# Properties predicted by machine learning for real and hypothetical materials (not calculations)

At the ML-r2SCAN on a learned potential's paths level, Hf vacancy (Va<sub>Hf</sub>) diffusion in Hf<sub>3</sub>TiCu<sub>2</sub> [P4mm, no. 99] (path: the easiest) shows an E<sub>m</sub> of 0.8 eV.

According to ML-r2SCAN meta-GGA, SmIr2B2 [I4/mmm] has a resistivity ρ at 300 K of 18 uOhm cm.

At the ML-r2SCAN meta-GGA level, Tl-doped Ni at 600 K shows a free energy of grain boundary segregation of -1.0 eV.

According to ML-r2SCAN meta-GGA, CaScO(BO3) [Pbcn] has a valence-band hole effective mass of 2.8 m0.

According to ML-r2SCAN+rVV10, S and Se on each other's sites in Os2SeS3 [P-6m2] (charge: 0) has a formation energy of a close antisite pair of -0.1 eV.

According to ML-r2SCAN meta-GGA, the (101) surface of SrBaGe3 [Cmcm] has a surface energy of 0.5 J/m^2.

At the ML-r2SCAN+rVV10 level, the iridium (111)/hafnium silicate (100) interface (remark: this method failed a lab check) shows a separation work of 1.0 J/m^2.

At the ML-r2SCAN+rVV10 level, monolayer bismuth oxybromide supported on platinum (110) shows an unrelaxed work of separation W<sub>sep</sub> of 0.7 J/m^2.

According to ML-r2SCAN with HSE06's shift, a-Si<sub>0.77</sub>Y<sub>0.15</sub>Zr<sub>0.08</sub>O<sub>0.58</sub>N<sub>0.9</sub> (remark: a learned potential made the glass; this method failed a lab check) has a predicted Tauc gap energy E<sub>T</sub> of 3.8 eV.

At the ML-r2SCAN+rVV10 level, CaZnTeS [R3m, no. 160] shows an enthalpy of formation of -1.3 eV atom⁻¹.

According to ML-r2SCAN+rVV10, two-layer InBr<sub>3</sub> (remark: this method failed a lab check) has a work of adhesion (W<sub>ad</sub>) of 0.18 J/m^2.

According to ML-r2SCAN on a learned potential's paths, Sb vacancy (Va<sub>Sb</sub>) diffusion in SbAlO<sub>4</sub> [I4<sub>1</sub>/a, no. 88] (ion charge: 3, path: the easiest) has an E<sub>m</sub> of 2.7 eV.

According to ML-r2SCAN meta-GGA, BeGa<sub>8</sub>GeSbAs<sub>9</sub> [P-1, no. 2] has a high-frequency dielectric constant of 12.

According to ML-r2SCAN meta-GGA, Ca2NbO3(AsO4) [Cm] (remark: without LO-TO splitting) has a highest-frequency Γ mode without LO–TO splitting of 923 cm^-1.

According to ML-r2SCAN+rVV10, Zr(TeO<sub>3</sub>)<sub>2</sub> [Pa-3, no. 205] has a bulk modulus B<sub>0</sub> of 32 GPa.

At the ML-r2SCAN meta-GGA level, a (11-1)-oriented Ca<sub>4</sub>NiAg surface [C2/c, no. 15] shows a workfunction of 2.7 eV.

At the ML-r2SCAN meta-GGA level, the SiGe (001)/NbIr<sub>3</sub> interface shows an areal energy density of the interface of 0.4 J/m^2.

According to ML-r2SCAN meta-GGA, a (001)-oriented Cu<sub>14</sub>ZnSi surface [Amm2, no. 38] has a workfunction of 4.6 eV.

At the ML-r2SCAN+rVV10 level, the CuZn (110)/pentatitanium trisilicide (10−10) interface (remark: this method failed a lab check) shows a separation work of 3.1 J/m^2.

According to ML-r2SCAN meta-GGA, the (131) surface of BaWO4 [Cmcm] has a VBM depth below vacuum of 6.4 eV.

At the ML-DFT (PBEsol) level, the (105) surface of Hf2Sc2AsP [P4/mmm] shows a workfunction of 3.6 eV.

According to ML-r2SCAN meta-GGA, a (112)-oriented U<sub>4</sub>Os<sub>7</sub>Be<sub>6</sub> surface [Im-3m, no. 229] has a surface energy of 2.2 J/m^2.

At the ML-r2SCAN meta-GGA level, a dilute Mn solute in Pt shows a solution energy relative to the elemental solute of -2.2 eV.

At the ML-r2SCAN+rVV10 level, CaLa6ThOS7 [P4/mmm] shows a shear elastic modulus of 44 GPa.